{"compound": "La6GeP4", "space_group": "Cmcm", "method": "ML-r2SCAN+rVV10", "bulk elastic modulus [GPa]": 65}